Surrogate-model predictions for real and hypothetical materials (not first-principles results)

1L-GeS in contact with TiN (110) | ML-r²SCAN+rVV10 | unrelaxed work of separation W$_{sep}$: 3.4 J m⁻²
β-Al$_{1.5}$In$_{0.25}$Ga$_{0.25}$O$_3$/β-AlGa$_{0.75}$In$_{0.25}$O$_3$ interface, ($\bar{2}$01) orientation, at the in-plane lattice constant of β-AlIn$_{0.25}$Ga$_{0.75}$O$_3$ | an ML model of a dielectric-dependent hybrid + spin-orbit coupling (remark: this method failed a lab check) | band offset VBM(first layer) − VBM(second layer): -0.1 eV
NiFe$_2$O$_{10}$S$_2$ (P$\bar{1}$) | ML-r²SCAN+U | B$_0$: 79 GPa
NiAl (110)/Ta$_2$O$_5$ (100) | ML-r²SCAN+rVV10 with HSE06 band edges | Schottky barrier Φ$_n$: 0.6 eV